Machine-learning estimates, not calculations

[surrogate r2SCAN+rVV10] P4/mmm NbIr(101) on F-43m AlSb(111)A (remark: this method failed a lab check: work of separation): work of separation = 2.6 J/m²
[surrogate r2SCAN+rVV10] P21/m Ir4Si5(001) on Pnma PdGe(011): work of separation = 2.9 J/m²
[surrogate r2SCAN+rVV10] film of nickel monoaluminide (111) (Pm-3m) on dihafnium sulfide (10-10) (P6_3/mmc): work of separation = 3.1 J/m²
[surrogate r2SCAN+rVV10] film of LiGa(110) (Fd-3m) on cobalt(II) oxide (100) (Fm-3m) (remark: this method failed a lab check: work of separation): work of separation = 0.9 J/m²
[surrogate r2SCAN+rVV10] film of V2GaC(0001) (P6_3/mmc) on germanium monosulfide (100) (Pnma) (remark: this method failed a lab check: work of separation): work of separation = 2.9 J/m²
[surrogate r2SCAN+rVV10] film of titanium diboride (0001) (P6/mmm) on Cr3C(010) (Pnma): work of separation = 6.9 J/m²
[surrogate r2SCAN+rVV10] film of Sc3InN(110) (Pm-3m) on scandium monogermanide (111) (Cmcm): work of separation = 1.9 J/m²
[surrogate r2SCAN+rVV10] Im-3m W(110) on C2/m Ni3Sn4(20-1): work of separation = 3.4 J/m²
[surrogate r2SCAN+rVV10] film of thulium(10-11) (P6_3/mmc) on TaNi3(010) (Pmmn): work of separation = 4.3 J/m²
[surrogate r2SCAN+rVV10] Ca(001) on N-ended MoN(11−20) (δ-MoN structure) (remark: this method has passed no lab check, and failed one on pairs that react): work of separation = 2.4 J/m²
[surrogate r2SCAN+rVV10] film of dimolybdenum nitride (001) (I4_1/amd) on triiron aluminide (100) (Fm-3m): work of separation = 5.1 J/m²
[surrogate r2SCAN+rVV10] film of InGaAs2(112) (P-4m2) [zincblende (110)] on lanthanum scandate (100) (Pnma): work of separation = 1.3 J/m²